Rough figures, taken from calculations and perturbed at random

approximate DFT (r2SCAN) gives Sb migration by the interstitial mechanism in BeO in P63mc (wurtzite, charge +3) (remark: In r2SCAN a form with the displaced host atom further from the guest, or the host further rearranged, lies up to 0.1 eV below the lowest compact form) a migration barrier in all three dimensions of 2.57 eV.